ML estimates (not calculations).

## SrRu2Te5 [Cmcm, No. 63]
ML-PBEsol results
room-temperature resistivity: 161 uOhm cm

## TeAs2 [Pa-3, No. 205]
ML-r²SCAN results
room-temperature resistivity: 61 uOhm cm

## DySiGe [Cmcm, No. 63]
ML-PBEsol results
room-temperature resistivity: 17.9 uOhm cm

## Hf6Zr2N [Fm-3m]
ML-r²SCAN results
room-temperature resistivity: 106 uOhm cm

## Ti3Mn21Fe4O24 [P2/c, No. 13]
ML-PBEsol results
room-temperature resistivity: 79 uOhm cm

## SrAs3 (strontium triarsenide) [Pm-3m, No. 221]
ML-r²SCAN results
room-temperature resistivity: 47 uOhm cm

## YSc7C5 [Fdd2, No. 43]
ML-r²SCAN results
room-temperature resistivity: 87 uOhm cm

## HfSc4Pd [Cm, No. 8]
ML-r²SCAN results
room-temperature resistivity: 121 uOhm cm

## Ru3SnC [Pm-3m, No. 221]
ML-PBEsol results
room-temperature resistivity: 21.2 uOhm cm

## ScCu4Cd [F-43m, No. 216]
ML-r²SCAN results
room-temperature resistivity: 16.0 uOhm cm

## Zr6Sc4P5 [P4mm, No. 99]
ML-r²SCAN results
room-temperature resistivity: 52 uOhm cm

## rock-salt zirconium monoarsenide
ML-PBEsol + SOC results
room-temperature resistivity: 25.7 uOhm cm

## Cu3Au-type VIr3
ML-r²SCAN results
room-temperature resistivity: 10.8 uOhm cm

## CaAl5Si6Pt10 [I4/mmm, No. 139]
ML-PBEsol results
room-temperature resistivity: 36.9 uOhm cm

## LaIrAl4 [Cmcm, No. 63]
ML-r²SCAN results
room-temperature resistivity: 29.3 uOhm cm

## TiAuGa [Cm]
ML-PBEsol + SOC results
room-temperature resistivity: 81 uOhm cm